According to ML-r2SCAN meta-GGA, AuCsIn<sub>4</sub>SiTe<sub>4</sub> (C2) (remark: without LO-TO splitting) has an ω<sub>max</sub>(Γ) of 364 cm-1.

At the ML-r2SCAN meta-GGA level, Cr<sub>4</sub>CuFeS<sub>4</sub>Te<sub>4</sub> (P1) (remark: without LO-TO splitting) shows an ω<sub>max</sub>(Γ) of 336 cm-1.

At the ML-r2SCAN meta-GGA level, Cu<sub>3</sub>Ti<sub>5</sub> (P6<sub>3</sub>/mcm) (remark: without LO-TO splitting) shows an ω<sub>max</sub>(Γ) of 316 cm-1.

According to ML-r2SCAN meta-GGA, Ba<sub>2</sub>O<sub>6</sub>SrW (R-3) (remark: without LO-TO splitting) has an ω<sub>max</sub>(Γ) of 812 cm-1.

At the ML-r2SCAN meta-GGA level, BaBi<sub>6</sub>O<sub>20</sub>P<sub>4</sub> (P-1) (remark: without LO-TO splitting) shows an ω<sub>max</sub>(Γ) of 1078 cm-1.

At the ML-r2SCAN+U+rVV10 level, AlF<sub>7</sub>Fe<sub>2</sub>O (P-31c) (remark: without LO-TO splitting) shows an ω<sub>max</sub>(Γ) of 763 cm-1.

At the ML-r2SCAN+U level, FeLi<sub>2</sub>O<sub>4</sub>Sc (I-4m2) (remark: without LO-TO splitting) shows an ω<sub>max</sub>(Γ) of 616 cm-1.

According to ML-r2SCAN meta-GGA, Cr<sub>4</sub>CuHgSe<sub>4</sub>Te<sub>4</sub> (F-43m) (remark: without LO-TO splitting) has an ω<sub>max</sub>(Γ) of 257 cm-1.

According to ML-r2SCAN meta-GGA, BiCLa<sub>2</sub>Y (P4/mmm) (remark: without LO-TO splitting) has an ω<sub>max</sub>(Γ) of 352 cm-1.

According to ML-r2SCAN meta-GGA, FeNiSb<sub>2</sub>Ti<sub>2</sub> (R3m) (remark: without LO-TO splitting) has an ω<sub>max</sub>(Γ) of 296 cm-1.

At the ML-r2SCAN meta-GGA level, CCdCrTi (I4<sub>1</sub>/amd) (remark: without LO-TO splitting) shows an ω<sub>max</sub>(Γ) of 670 cm-1.

According to ML-r2SCAN+U, CaCo<sub>2</sub>P<sub>2</sub> (I4/mmm) (remark: without LO-TO splitting) has an ω<sub>max</sub>(Γ) of 385 cm-1.

At the ML-r2SCAN meta-GGA level, CoEuGa (P-62m) (remark: without LO-TO splitting) shows an ω<sub>max</sub>(Γ) of 214 cm-1.

At the ML-r2SCAN meta-GGA level, BaCa<sub>4</sub>S<sub>5</sub> (I4/mmm) (remark: without LO-TO splitting) shows an ω<sub>max</sub>(Γ) of 306 cm-1.

At the ML-r2SCAN meta-GGA level, B<sub>3</sub>O<sub>6</sub>Sc (R-3) (remark: without LO-TO splitting) shows an ω<sub>max</sub>(Γ) of 1511 cm-1.

According to ML-r2SCAN meta-GGA, Ag<sub>2</sub>Cr<sub>3</sub>Hf<sub>4</sub>O<sub>24</sub>Si<sub>3</sub> (P1) (remark: without LO-TO splitting) has an ω<sub>max</sub>(Γ) of 1107 cm-1.

According to ML-r2SCAN+rVV10, AlCs<sub>3</sub>S<sub>3</sub> (P2<sub>1</sub>/c) (remark: without LO-TO splitting) has an ω<sub>max</sub>(Γ) of 471 cm-1.

At the ML-r2SCAN+rVV10 level, BaCdFSb (P4/nmm) (remark: without LO-TO splitting) shows an ω<sub>max</sub>(Γ) of 229 cm-1.

At the ML-r2SCAN meta-GGA level, O<sub>32</sub>TiZr<sub>15</sub> (P1) (remark: without LO-TO splitting) shows an ω<sub>max</sub>(Γ) of 764 cm-1.

According to ML-r2SCAN meta-GGA, BaSc2Au2O7 (F-43m) (remark: without LO-TO splitting) has an ω<sub>max</sub>(Γ) of 690 cm-1.

At the ML-r2SCAN+rVV10 level, Cd<sub>2</sub>KP<sub>2</sub>Rb (P-3m1) (remark: without LO-TO splitting) shows an ω<sub>max</sub>(Γ) of 269 cm-1.

At the ML-r2SCAN meta-GGA level, LaO<sub>9</sub>Ta<sub>3</sub> (P2<sub>1</sub>/m) (remark: without LO-TO splitting) shows an ω<sub>max</sub>(Γ) of 932 cm-1.

At the ML-r2SCAN meta-GGA level, Ba2Ca2SiB2O9 (P1) (remark: without LO-TO splitting) shows an ω<sub>max</sub>(Γ) of 1194 cm-1.

According to ML-HSE06 hybrid DFT, Ge<sub>2</sub>In<sub>3</sub>MnNiO<sub>11</sub> (I4<sub>1</sub>/a) (remark: without LO-TO splitting) has an ω<sub>max</sub>(Γ) of 799 cm-1.

According to ML-r2SCAN+U+rVV10, O<sub>7</sub>ReTc (Pnna) (remark: without LO-TO splitting) has an ω<sub>max</sub>(Γ) of 1060 cm-1.

At the ML-r2SCAN meta-GGA level, BiCa<sub>2</sub>O<sub>6</sub>Ta (R-3) (remark: without LO-TO splitting) shows an ω<sub>max</sub>(Γ) of 762 cm-1.

At the ML-r2SCAN+rVV10 level, AsCl<sub>6</sub>KTl<sub>2</sub> (P-1) (remark: without LO-TO splitting) shows an ω<sub>max</sub>(Γ) of 284 cm-1.

At the ML-r2SCAN meta-GGA level, Al<sub>2</sub>As<sub>2</sub>GaNaSe<sub>2</sub> (P-4m2) (remark: without LO-TO splitting) shows an ω<sub>max</sub>(Γ) of 383 cm-1.

According to ML-r2SCAN+U, MnWO4·H2O (C2/c) (remark: without LO-TO splitting) has an ω<sub>max</sub>(Γ) of 3398 cm-1.

According to ML-r2SCAN+rVV10, As<sub>2</sub>Ra<sub>4</sub>Te (Fd-3m) (remark: without LO-TO splitting) has an ω<sub>max</sub>(Γ) of 134 cm-1.

At the ML-r2SCAN meta-GGA level, BaCeO3 (I222) (remark: without LO-TO splitting) shows an ω<sub>max</sub>(Γ) of 623 cm-1.

According to ML-r2SCAN meta-GGA, SrMo2Si2C (P4/mmm) (remark: without LO-TO splitting) has an ω<sub>max</sub>(Γ) of 644 cm-1.